Surrogate-model predictions

La(001) deposited on BaO-terminated cubic perovskite-type BaSnO3(001) was studied in surrogate r2SCAN+rVV10 (remark: this method failed a lab check: a work of adhesion's change between two substrates), where its separation work equals 1.31 J/m².
FeNi3(111) [Pm-3m] on a Ga(100) [Cmce] substrate was studied in surrogate r2SCAN+rVV10, where its ideal work of separation (W_sep) equals 3.51 J/m².
Within surrogate r2SCAN+rVV10, Ni3Si(110) [Pm-3m] on a Ti3AlN(110) [Pm-3m] substrate is found to have an ideal work of separation (W_sep) of 5.58 J/m².
Cmcm ScGe2(010) on P-6m2 WN(0001) was studied in surrogate r2SCAN+rVV10, where its ideal work of separation (W_sep) equals 4.46 J/m².
Au(111) [Fm-3m] on a GdAlO3(100) [Pnma] substrate was studied in surrogate r2SCAN+rVV10 (remark: this method failed a lab check: work of separation), where its ideal work of separation (W_sep) equals 1.05 J/m².
Within surrogate r2SCAN+rVV10, GeO2(10-11) [P3121] on a RbCl(100) [Fm-3m] substrate is found to have an ideal work of separation (W_sep) of 0.58 J/m².
K(110) deposited on K-terminated cubic perovskite-type KMgF3(001) was studied in surrogate r2SCAN+rVV10 (remark: this method failed a lab check: a work of adhesion's change between two substrates), where its separation work equals 0.18 J/m².
V8N(110) [P42/mnm] on a SrZrO3(100) [Pm-3m] substrate was studied in surrogate r2SCAN+rVV10 (remark: this method failed a lab check: work of separation), where its ideal work of separation (W_sep) equals 2.51 J/m².
Dy(10-11) [P63/mmc] on a MoO2(100) [P42/mnm] substrate was studied in surrogate r2SCAN+rVV10, where its ideal work of separation (W_sep) equals 4.14 J/m².
Within surrogate r2SCAN+rVV10, SrPd2(110) [Fd-3m] on a NbIr(110) [P4/mmm] substrate is found to have an ideal work of separation (W_sep) of 3.26 J/m².
Within surrogate r2SCAN+rVV10, P63/mmc TaS2(0001) on I4/mmm Dy2O2Te(101) (remark: this method failed a lab check: work of separation) is found to have an ideal work of separation (W_sep) of 0.75 J/m².
Within surrogate r2SCAN+rVV10, HfRu(110) [Pm-3m] on an YPt2(110) [Fd-3m] substrate is found to have an ideal work of separation (W_sep) of 3.57 J/m².